Approximate values from a learned model for possibly hypothetical materials:

formula & functional & remark & ideal work of separation (W$_{sep}$) [J/m^2] \\
\hline
disilicon dinitride oxide (110) (sinoite structure) with a calcium (111) overlayer & ML-r²SCAN+rVV10 & this method failed a lab check & 2.34 \\
Sr(111) on Zr-ended SrZrO3(101) (orthorhombic perovskite structure) & ML-r²SCAN+rVV10 & this method failed a lab check & 1.23 \\
Ag(111) on YAlO3(001) (orthorhombic perovskite structure) & ML-r²SCAN+rVV10 & this method failed a lab check & 0.86 \\
Ru(0001) on Si-ended W5Si3(110) (W5Si3 structure) & ML-r²SCAN+rVV10 & this method failed a lab check & 4.42 \\